Predictions of a model fitted to DFT for known or invented materials.

Calculations on Ca6MnP3Cl3F2 (P1, #1) with ML-GW (G0W0 from r2SCAN) yield an estimated bandgap energy of 2.47 eV.
With ML-DD-r2SCANH, we obtain for silicon mononitride (Pbca, #61) an estimated bandgap energy of 4.23 eV.
Calculations on Nd2ZnTiO6 (P21/c) with ML-HSE06 hybrid DFT (remark: 4f levels left out) yield an estimated bandgap energy of 4.75 eV.
With ML-HSE06 hybrid DFT, we obtain for Zr6AlO (R-3, #148) an estimated bandgap energy of 0.00 eV.
Calculations on Ba2U4Al3Ti2SbO18 (P-3, #147) with ML-HSE06 hybrid DFT yield an estimated bandgap energy of 1.45 eV.
Calculations on Rb3Bi2AsSeS6 (R-3m, #166) with ML-GW (G0W0 from r2SCAN) yield an estimated bandgap energy of 1.45 eV.
Calculations on MgCdS2 (P3m1, #156) with ML-DD-r2SCANH with spin-orbit coupling yield an estimated bandgap energy of 3.69 eV.
With ML-HSE06 hybrid DFT, we obtain for Ni8In4RhSe8 (P63/mmc) an estimated bandgap energy of 0.00 eV.
Calculations on SrMg2WN4 (Pbca) with ML-DD-r2SCANH with spin-orbit coupling yield an estimated bandgap energy of 4.68 eV.
Calculations on Rb3EuSi2O7 (P63/mmc) with ML-HSE06 hybrid DFT yield an estimated bandgap energy of 3.32 eV.
With ML-HSE06 hybrid DFT, we obtain for Rb2InGaSnAs4 (I23, #197) an estimated bandgap energy of 1.05 eV.
Calculations on K2CoMgH6 (P-3m1) with ML-HSE06 hybrid DFT yield an estimated bandgap energy of 1.96 eV.
With ML-HSE06 hybrid DFT, we obtain for Li29MgZnO(GeN2)15(NH2) (P1, #1) an estimated bandgap energy of 3.84 eV.
Calculations on erbium orthovanadate (I4_1/amd, #141) with ML-GW (G0W0 from r2SCAN) (remark: 4f levels left out) yield an estimated bandgap energy of 5.23 eV.
With ML-HSE06 hybrid DFT, we obtain for Cs6SrGe6Si2 (Fmm2, #42) an estimated bandgap energy of 1.77 eV.
Calculations on Ca4MnSe5 (I-4, #82) with ML-evGW0 yield an estimated bandgap energy of 4.52 eV.